Machine-learning estimates for real and hypothetical materials.

| Compound | Method | Remark | Result |
|---|---|---|---|
| In0.25Ga0.75Sb/InAs0.9375Sb0.0625 on GaSb(001) | ML-HSE06 with spin–orbit coupling | this method failed a lab check | CBO (InAs₀.₉₃₇₅Sb₀.₀₆₂₅ − In₀.₂₅Ga₀.₇₅Sb) -0.79 eV |
| In0.625Ga0.375As/CdS on GaSb(110) | ML-HSE06 with spin–orbit coupling | this method failed a lab check | CBO (CdS − In₀.₆₂₅Ga₀.₃₇₅As) 0.36 eV |
| Ge₀.₈₄₃₇₅Si₀.₁₅₆₂₅/Ge₀.₉₀₆₂₅Si₀.₀₉₃₇₅ heterostructure, strained to GaAs (110) | ML-HSE06 with spin–orbit coupling | this method failed a lab check | CBO (Si₀.₀₉₃₇₅Ge₀.₉₀₆₂₅ − Si₀.₁₅₆₂₅Ge₀.₈₄₃₇₅) -0.01 eV |
| In₀.₀₆₂₅Ga₀.₉₃₇₅As₀.₅₆₂₅Sb₀.₄₃₇₅/GaSb₀.₄₃₇₅As₀.₅₆₂₅ heterostructure, strained to Ge (001) | ML-HSE06 with spin–orbit coupling | this method failed a lab check | CBO (GaAs₀.₅₆₂₅Sb₀.₄₃₇₅ − In₀.₀₆₂₅Ga₀.₉₃₇₅As₀.₅₆₂₅Sb₀.₄₃₇₅) 0.05 eV |
| Ge₀.₈₁₂₅Si₀.₁₈₇₅/Ge₀.₈₇₅Si₀.₁₂₅ heterostructure, strained to Si₀.₇₅Ge₀.₂₅ (001) | ML-HSE06 with spin–orbit coupling | this method failed a lab check | CBO (Si₀.₁₂₅Ge₀.₈₇₅ − Si₀.₁₈₇₅Ge₀.₈₁₂₅) 0.03 eV |
| In0.125Ga0.875P/GaAs0.875P0.125 on GaAs(110) | ML-HSE06 with spin–orbit coupling | this method failed a lab check | CBO (GaAs₀.₈₇₅P₀.₁₂₅ − In₀.₁₂₅Ga₀.₈₇₅P) -0.14 eV |
| In₀.₃₁₂₅Al₀.₆₈₇₅As₀.₃₁₂₅P₀.₆₈₇₅/Ga₀.₄₃₇₅In₀.₅₆₂₅P heterostructure, strained to AlP (001) | ML-HSE06 with spin–orbit coupling | this method failed a lab check | CBO (In₀.₅₆₂₅Ga₀.₄₃₇₅P − In₀.₃₁₂₅Al₀.₆₈₇₅As₀.₃₁₂₅P₀.₆₈₇₅) 0.26 eV |
| Al₀.₀₆₂₅Ga₀.₉₃₇₅As₀.₁₂₅Sb₀.₈₇₅/MgTe₀.₀₆₂₅S₀.₉₃₇₅ heterostructure, strained to Zn₀.₆₂₅Cd₀.₃₇₅Se (001) | ML-HSE06 with spin–orbit coupling | this method failed a lab check | CBO (MgS₀.₉₃₇₅Te₀.₀₆₂₅ − Al₀.₀₆₂₅Ga₀.₉₃₇₅As₀.₁₂₅Sb₀.₈₇₅) 0.21 eV |
| Mg₀.₆₈₇₅Zn₀.₃₁₂₅Te/Zn₀.₃₇₅Hg₀.₆₂₅Te heterostructure, strained to CdTe (110) | ML-HSE06 with spin–orbit coupling | this method failed a lab check | CBO (Hg₀.₆₂₅Zn₀.₃₇₅Te − Zn₀.₃₁₂₅Mg₀.₆₈₇₅Te) -1.33 eV |
| AlAs/Al₀.₆₈₇₅Ga₀.₃₁₂₅As₀.₅₆₂₅P₀.₄₃₇₅ heterostructure, strained to GaAs (110) | ML-HSE06 with spin–orbit coupling | this method failed a lab check | CBO (Al₀.₆₈₇₅Ga₀.₃₁₂₅As₀.₅₆₂₅P₀.₄₃₇₅ − AlAs) 0.05 eV |
| Ga₀.₈₇₅Al₀.₁₂₅As/In₀.₁₂₅Ga₀.₈₇₅As₀.₆₂₅P₀.₃₇₅ heterostructure, strained to GaAs (001) | ML-HSE06 with spin–orbit coupling | this method failed a lab check | CBO (In₀.₁₂₅Ga₀.₈₇₅As₀.₆₂₅P₀.₃₇₅ − Al₀.₁₂₅Ga₀.₈₇₅As) -0.01 eV |
| Cd₀.₈₇₅Zn₀.₁₂₅S/InP₀.₇₅As₀.₂₅ heterostructure, strained to InAs₀.₀₆₂₅P₀.₉₃₇₅ (001) | ML-HSE06 with spin–orbit coupling | this method failed a lab check | CBO (InAs₀.₂₅P₀.₇₅ − Zn₀.₁₂₅Cd₀.₈₇₅S) 0.00 eV |